Surrogate-model predictions

According to estimated r²SCAN+rVV10, PtGe<sub>2</sub>(110) on a BaSnO<sub>3</sub>(110) substrate (remark: this method failed a lab check: work of separation) has an ideal work of separation (W<sub>sep</sub>) of 1.6 J m⁻².

According to estimated r²SCAN+rVV10, YPt<sub>2</sub>(111) on a LaRh<sub>2</sub>(111) substrate has an ideal work of separation (W<sub>sep</sub>) of 3.9 J m⁻².

According to estimated r²SCAN+rVV10, HoRh(110) on a Fe(110) substrate has an ideal work of separation (W<sub>sep</sub>) of 3.5 J m⁻².

At the estimated r²SCAN+rVV10 level, HoRh(111) on a Rb<sub>2</sub>S(111) substrate (remark: this method failed a lab check: work of separation) shows an ideal work of separation (W<sub>sep</sub>) of 0.9 J m⁻².

At the estimated r²SCAN+rVV10 level, PtIn<sub>2</sub>(111) on a Mg(0001) substrate shows an ideal work of separation (W<sub>sep</sub>) of 1.5 J m⁻².

At the estimated r²SCAN+rVV10 level, Ima2 Sr2In2O5(100) on P42/mnm GeO2(110) shows an ideal work of separation (W<sub>sep</sub>) of 1.9 J m⁻².

According to estimated r²SCAN+rVV10, SrS(100) on a Sr<sub>3</sub>As<sub>4</sub>(110) substrate has an ideal work of separation (W<sub>sep</sub>) of 0.5 J m⁻².

At the estimated r²SCAN+rVV10 level, BaAg<sub>5</sub>(10-10) on a HfRu(100) substrate shows an ideal work of separation (W<sub>sep</sub>) of 2.9 J m⁻².

According to estimated r²SCAN+rVV10, Pm-3m Ti3AlN(100) on Fm-3m NiSi2(110) has an ideal work of separation (W<sub>sep</sub>) of 2.8 J m⁻².

At the estimated r²SCAN+rVV10 level, P63mc CdSe(11-20) on P-3m1 Nd2O3(01-11) shows an ideal work of separation (W<sub>sep</sub>) of 0.5 J m⁻².

According to estimated r²SCAN+rVV10, YPt<sub>3</sub>(110) on a CoCr<sub>2</sub>O<sub>4</sub>(100) substrate (remark: this method failed a lab check: work of separation) has an ideal work of separation (W<sub>sep</sub>) of 3.1 J m⁻².

At the estimated r²SCAN+rVV10 level, Mo<sub>3</sub>Al<sub>2</sub>C(110) on a ScAlN<sub>2</sub>(010) [wurtzite (10-10)] substrate (remark: this method failed a lab check: work of separation) shows an ideal work of separation (W<sub>sep</sub>) of 3.1 J m⁻².

According to estimated r²SCAN+rVV10, VTc(110) on a Cd(10-11) substrate has an ideal work of separation (W<sub>sep</sub>) of 2.9 J m⁻².

At the estimated r²SCAN+rVV10 level, V<sub>3</sub>B<sub>4</sub>(001) on a Cs<sub>2</sub>P<sub>3</sub>(111) substrate (remark: this method failed a lab check: work of separation) shows an ideal work of separation (W<sub>sep</sub>) of 1.1 J m⁻².

According to estimated r²SCAN+rVV10, ScAs(100) on an Yb(111) substrate has an ideal work of separation (W<sub>sep</sub>) of 1.6 J m⁻².

According to estimated r²SCAN+rVV10, Imm2 Cu2SnTe3(121) on Cmcm CaAg(001) has an ideal work of separation (W<sub>sep</sub>) of 1.5 J m⁻².

According to estimated r²SCAN+rVV10, Nb<sub>3</sub>S<sub>4</sub>(10-10) on a LaCuO<sub>3</sub>(10-14) substrate has an ideal work of separation (W<sub>sep</sub>) of 2.3 J m⁻².

At the estimated r²SCAN+rVV10 level, Ta<sub>2</sub>N(0001) on an YbHg(111) substrate shows an ideal work of separation (W<sub>sep</sub>) of 2.8 J m⁻².

According to estimated r²SCAN+rVV10, AlP(110) on a Na<sub>3</sub>OCl(110) substrate has an ideal work of separation (W<sub>sep</sub>) of 0.9 J m⁻².

According to estimated r²SCAN+rVV10, LaMg<sub>2</sub>(110) on a TaNi<sub>3</sub>(010) substrate has an ideal work of separation (W<sub>sep</sub>) of 3.6 J m⁻².

At the estimated r²SCAN+rVV10 level, Pm-3m BaSnO3(100) on P-4m2 InGaP2(001) [zincblende (100)] shows an ideal work of separation (W<sub>sep</sub>) of 1.4 J m⁻².

According to estimated r²SCAN+rVV10, Ti<sub>2</sub>InN(10-10) on a ScPdSb(110) substrate (remark: this method failed a lab check: work of separation) has an ideal work of separation (W<sub>sep</sub>) of 1.4 J m⁻².

According to estimated r²SCAN+rVV10, CaPtF<sub>6</sub>(01-12) on a ScF<sub>3</sub>(110) substrate has an ideal work of separation (W<sub>sep</sub>) of 0.9 J m⁻².

According to estimated r²SCAN+rVV10, ZrRu(110) on a Rb<sub>2</sub>O(111) substrate (remark: this method failed a lab check: work of separation) has an ideal work of separation (W<sub>sep</sub>) of 0.5 J m⁻².